Machine-learning estimates, not calculations

According to ML-predicted HSE06, Ga substituting for Sb next to a Sc_Ga substitution in zinc-blende GaSb (space group F-43m) (remark: shallow levels aren't counted) has a transition level above valence band (-1/-2) of 0.34 eV.